Estimated by a model fitted to DFT

Calculations on RbLuS2(10-14) [R-3m] grown on GaPO4(10-10) [P3121] with ML-r2SCAN+rVV10 yield a separation work of 0.81 J/m^2. Calculations on MnIr(110) [P4/mmm] grown on WSi2(001) [I4/mmm] with ML-r2SCAN+rVV10 yield a separation work of 4.32 J/m^2. Calculations on Sr3As4(110) [Fdd2] grown on RbAu(110) [Pm-3m] with ML-r2SCAN+rVV10 yield a separation work of 0.73 J/m^2. With ML-r2SCAN+rVV10, we obtain for Hf5Te4(110) [I4/m] grown on LaZn(100) [Pm-3m] a separation work of 1.49 J/m^2. Calculations on P63/m Nb3Te4(10-10) on F-43m ZnS(100) with ML-r2SCAN+rVV10 (remark: this method failed a lab check: work of separation) yield a separation work of 0.91 J/m^2. With ML-r2SCAN+rVV10, we obtain for LaSeF(10-10) [P63/mmc] grown on LaN(100) [Fm-3m] a separation work of 0.52 J/m^2. With ML-r2SCAN+rVV10, we obtain for NbAs2(001) [C2/m] grown on NbGa3(101) [I4/mmm] a separation work of 2.59 J/m^2. Calculations on Pt(111) [Fm-3m] grown on Pd3B(110) [Pnma] with ML-r2SCAN+rVV10 yield a separation work of 3.58 J/m^2. Calculations on CoAl(100) [Pm-3m] grown on NaCl(100) [Fm-3m] with ML-r2SCAN+rVV10 (remark: this method failed a lab check: work of separation) yield a separation work of 0.89 J/m^2. Calculations on Im-3m Mo(111) on P4/nmm LaCuOSe(100) with ML-r2SCAN+rVV10 (remark: this method failed a lab check: work of separation) yield a separation work of 2.01 J/m^2. Calculations on Mo2GaC(10-10) [P63/mmc] grown on AlP(110) [F-43m] with ML-r2SCAN+rVV10 (remark: this method failed a lab check: work of separation) yield a separation work of 1.09 J/m^2. With ML-r2SCAN+rVV10, we obtain for a film of Ba(110) on polar orthorhombic hafnia-structured ZrO2(110) (remark: this method failed a lab check: a work of adhesion's change between two substrates) an ideal work of separation (W_sep) of 1.2 J/m^2. With ML-r2SCAN+rVV10, we obtain for Cu3Al(100) [Pmmn] grown on MoSi2(110) [I4/mmm] a separation work of 3.48 J/m^2. Calculations on R-3c LaAlO3(11-20) on F-43m TbNiSb(110) with ML-r2SCAN+rVV10 yield a separation work of 1.49 J/m^2. With ML-r2SCAN+rVV10, we obtain for NdHg(110) [Pm-3m] grown on Gd2BiO2(001) [I4/mmm] a separation work of 2.24 J/m^2. Calculations on SrMg(110) [Pm-3m] grown on Mo3Si(100) [Pm-3n] with ML-r2SCAN+rVV10 yield a separation work of 2.24 J/m^2. With ML-r2SCAN+rVV10, we obtain for Os(0001) on TaN-ended Ta2N(11−21) (ε-Fe2N structure) (remark: this method has passed no lab check, and failed one on pairs that react) an ideal work of separation (W_sep) of 5.16 J/m^2. With ML-r2SCAN+rVV10, we obtain for Ge(111) [Fd-3m] grown on MgAl2C2(0001) [P-3m1] a separation work of 1.52 J/m^2. With ML-r2SCAN+rVV10, we obtain for Pm-3m Ti3AlN(100) on Pa-3 PdAs2(110) a separation work of 2.72 J/m^2. Calculations on NbRh3(100) [Pm-3m] grown on MgAu(111) [Pm-3m] with ML-r2SCAN+rVV10 yield a separation work of 3.2 J/m^2. Calculations on P4/mmm MnPd(101) on Fm-3m Ag(100) with ML-r2SCAN+rVV10 yield a separation work of 2.36 J/m^2. Calculations on YCo5(10-10) [P6/mmm] grown on NiAl(110) [Pm-3m] with ML-r2SCAN+rVV10 yield a separation work of 3.81 J/m^2. Calculations on PtSn(10-11) [P63/mmc] grown on LaH2(110) [Fm-3m] with ML-r2SCAN+rVV10 yield a separation work of 2.29 J/m^2. With ML-r2SCAN+rVV10, we obtain for P213 RhSi(100) on Fm-3m HoTe(100) a separation work of 1.82 J/m^2. With ML-r2SCAN+rVV10, we obtain for a film of Au(001) on BaSO4(100) (remark: this method failed a lab check: a work of adhesion's change between two substrates) an ideal work of separation (W_sep) of 0.43 J/m^2. Calculations on NdGa2(10-12) [P6/mmm] grown on AgGaSe2(110) [I-42d] with ML-r2SCAN+rVV10 (remark: this method failed a lab check: work of separation) yield a separation work of 1.67 J/m^2. Calculations on Pm-3m ScF3(110) on Fm-3m Rb2S(110) with ML-r2SCAN+rVV10 yield a separation work of 1.09 J/m^2. With ML-r2SCAN+rVV10, we obtain for BN(100) [F-43m] grown on Cu2ZnGeS4(001) [I-42m] a separation work of 1.5 J/m^2. Calculations on YCu5(0001) [P6/mmm] grown on NdSe(100) [Fm-3m] with ML-r2SCAN+rVV10 yield a separation work of 1.69 J/m^2. With ML-r2SCAN+rVV10, we obtain for NbSi2(0001) [P6222] grown on Te4O9(0001) [R-3] (remark: this method failed a lab check: work of separation) a separation work of 1.72 J/m^2. Calculations on CuAlTe2(110) [I-42d] grown on Li2Se(110) [Fm-3m] with ML-r2SCAN+rVV10 yield a separation work of 0.92 J/m^2. Calculations on AlB2(0001) [P6/mmm] grown on AgInTe2(110) [I-42d] with ML-r2SCAN+rVV10 (remark: this method failed a lab check: work of separation) yield a separation work of 0.81 J/m^2.